formula & space group & functional & remark & offset of the lowest direct gap above the band gap computed with DD-r²SCANH [eV] \\
\hline
CsAs & C2/m, no. 12 & ML-DD-r²SCANH with spin-orbit coupling & - & 0.047 \\
CaGa$_2$S$_4$ & Fd$\bar{3}$m, no. 227 & ML-DD-r²SCANH with spin-orbit coupling & - & 0.046 \\
BiSbCl$_8$ & P$\bar{1}$, no. 2 & ML-DD-r²SCANH with spin-orbit coupling & - & 0.023 \\
BaSm$_2$O$_4$ & Pnma, no. 62 & ML-DD-r²SCANH with spin-orbit coupling & 4f levels left out & 0.002 \\
Ca3Sc3TaSi2O14 & P321 & ML-DD-r²SCANH with spin-orbit coupling & - & 0.031 \\
Ca$_2$La(CO$_3$)$_3$F & P2$_1$/m, no. 11 & ML-DD-r²SCANH with spin-orbit coupling & - & 0.039 \\
Ag2InAlO4 & Pccm & ML-DD-r²SCANH with spin-orbit coupling & - & 0.474 \\
C10H10B2N4 & P21/m & ML-DD-r²SCANH with spin-orbit coupling & - & 0.063 \\